Calculated results with some random noise added

formula & space group & system & method & remark & result \\
\hline
2H-MoS2 & P63/mmc & P at a site normally held by S directly beside P on the S sublattice & approximate HSE06 & P_S–P_S(-2) has its parts in two layers & reaction energy gain for P_S(-1) + P_S(-1) → P_S–P_S(-2) 0.17 eV \\
HfZrO4 & Pc & nearest-neighbor pair of a vacancy on the hafnium site and silicon substituting for hafnium, an ordered alloy & approximate HSE06 & the host may rearrange around Si_Hf–v_Hf(0); v_Hf(0) can rearrange into a lower defect; the host may rearrange around v_Hf(0); v_Hf can rearrange into a lower defect & binding energy of the complex formed via Si_Hf(0) + v_Hf(0) → Si_Hf–v_Hf(0) 1.29 eV \\
α-Al2O3 & - & empty O lattice site directly beside Ga occupying one Al site & approximate HSE06 & some electrons of Ga_Al(-2) may be the host's own & pair binding energy at total charge -2 1.9 eV \\
hexagonal GaN & - & Fe atom occupying a Ga site beside Ca at a Ga site & approximate HSE06 & - & reaction energy gain for Ca_Ga(+1) + Fe_Ga(0) → Ca_Ga–Fe_Ga(+1) -0.15 eV \\
wurtzite ZnO & P63mc & V_O-V_Zn pair & approximate HSE06 & - & binding energy when E_F lies at the conduction band's bottom 1.14 eV \\
diamond & - & B_C-Be_C complex & approximate HSE06 & - & complex binding energy for total charge -1 1.86 eV \\
monoclinic HfO2 & P21/c & niobium in place of one hafnium atom beside a La_Hf substitution & approximate HSE06 & - & complex binding energy, La_Hf(-1) + Nb_Hf(-1) → La_Hf–Nb_Hf(-2) -0.03 eV \\
cubic GaAs & - & complex of a Be atom occupying a Ga site and Si in place of one Ga atom & approximate HSE06 & - & binding energy evaluated at the conduction band's bottom 0.53 eV \\
monoclinic ZrO2 & P21/c & Ca_Zr-Y_Zr complex & approximate HSE06 & the host may rearrange around Ca_Zr–Y_Zr(-1); the host may rearrange around Ca_Zr(0) & binding energy (attraction positive) for Ca_Zr(0) + Y_Zr(-1) → Ca_Zr–Y_Zr(-1) 0.6 eV \\
α-quartz SiO2 & - & Al on Si's site next to Mg on Si's site & approximate HSE06 & the host may rearrange around Al_Si–Mg_Si(+2); the host may rearrange around Mg_Si(+1); a lower state of Mg_Si(+1) may be missing & binding energy (positive if they attract) (Al_Si(+1) + Mg_Si(+1) → Al_Si–Mg_Si(+2)) 1.87 eV \\
wurtzite AlN & P63mc & C on N's site next to Hf on Al's site & approximate HSE06 & - & binding energy, neutral complex from neutral partners 4.24 eV \\
silicon & - & B on Si's site next to N on Si's site & approximate HSE06 & - & binding energy (positive if they attract) (Fermi level at the valence band's top) 0.46 eV \\
cubic Y2O3 & - & Ca on Y's site next to Hf on Y's site & approximate HSE06 & - & binding energy with pair and constituents neutral 5.02 eV \\
crystalline InGaZnO4, with Ga and Zn ordered in rows & - & complex of the Al_Zn substitutional defect and an empty Zn lattice site at nearest-neighbour separation & approximate HSE06 & the host may rearrange around v_Zn(0) & charge-neutral pair binding energy 1.89 eV \\
fluorite CaF2 & - & extra F atom between lattice sites and La at a site normally held by Ca side by side & approximate HSE06 & - & energy gain upon La_Ca(+1) + F_i(-1) → La_Ca–F_i(0) 0.93 eV \\
monoclinic Ga2O3 & - & Al on Ga's site next to S on O's site & approximate HSE06 & - & binding energy (positive if they attract) (Fermi level at mid-gap) -0.21 eV \\